Estimates from a network trained on simulations for materials that may not exist

Task: estimate the ML-r²SCAN with HSE06 band edges result for In on diamond(001) (remark: this method failed a lab check).
Answer: Schottky barrier to the conduction band 4.52 eV